These calculated values have been blurred a little, so none is exact

formula; space group; system; theory; remark; result
wurtzite gallium mononitride; P63mc, No. 186; Sc_Ga-N_i; approximate HSE06; -; binding energy (positive if they attract) (Sc_Ga(0) + N_i(0) → Sc_Ga–N_i(0)) 1.22 eV
diamond cubic elemental silicon; -; Zn_Si-Si_i; approximate HSE06; Zn_Si–Si_i(0) has rearranged away from the named sites; binding energy (positive if they attract) (between neutral defects) 3.98 eV
4H-SiC; P63mc; interstitial H next to interstitial N; approximate HSE06; N_i can rearrange into a lower defect; binding energy (positive if they attract) (H_i(+1) + N_i(0) → H_i–N_i(+1)) 2.32 eV
wurtzite aluminium nitride; P63mc, No. 186; Y_Al-N_i; approximate HSE06; -; binding energy (positive if they attract) (Y_Al(0) + N_i(-1) → Y_Al–N_i(-1)) 0.69 eV
ZrO2 (zirconium(IV) oxide); P21/c, No. 14; H_i diffusion, monoclinic, q=+1; approximate r2SCAN; -; migration barrier (within the (1 0 0) plane) 0.11 eV
baddeleyite-type hafnium(IV) oxide; -; In_Hf-Mg_Hf; approximate HSE06; -; binding energy (positive if they attract) (Fermi level at mid-gap) -0.69 eV
gallium(III) antimonide-I; -; Si_Sb-V_Sb; approximate HSE06; Si_Sb–v_Sb can rearrange into a lower defect; transition level below conduction band (+2/0) 0.9 eV
2H-MoS2; P63/mmc; F on S's site next to W on Mo's site; approximate HSE06; -; binding energy (positive if they attract) (F_S(+1) + W_Mo(0) → F_S–W_Mo(+1)) -0.11 eV
CdTe (cadmium(II) telluride); F-43m, No. 216; Zr_i diffusion, zinc-blende, q=+4; approximate HSE06; -; migration barrier (in all three dimensions) 1.54 eV
HfZrO4; Pc; Sr on Hf's site next to Y on Zr's site, an ordered alloy; approximate HSE06; the host may rearrange around Sr_Hf–Y_Zr(0); binding energy (positive if they attract) (between neutral defects) 0.7 eV
MgO (magnesium monoxide); Fm-3m, No. 225; B_i diffusion, rock-salt, q=-1, unpaired electrons: 2; approximate HSE06; -; migration barrier (in all three dimensions) 3.16 eV
beta-trisilicon tetranitride; -; O_i defect; approximate HSE06; the host may rearrange around O_i(-2); transition level above valence band (0/-2) 2.17 eV
CaF2; Fm-3m; O on F's site next to Y on Ca's site; approximate HSE06; -; binding energy (positive if they attract) (O_F(-1) + Y_Ca(+1) → O_F–Y_Ca(0)) 0.94 eV
beta-gallium sesquioxide; C2/m, No. 12; F_O-V_O; approximate HSE06; -; transition level above valence band (+3/+1) 1.96 eV
rhombohedral lanthanum aluminium oxide; -; N_O-V_Al; approximate HSE06; -; binding energy (positive if they attract) (N_O(+3) + v_Al(-2) → N_O–v_Al(+1)) 5.39 eV
cubic zinc monoselenide; -; V_Se-V_Se; approximate HSE06; -; binding energy (positive if they attract) (between neutral defects) 0.12 eV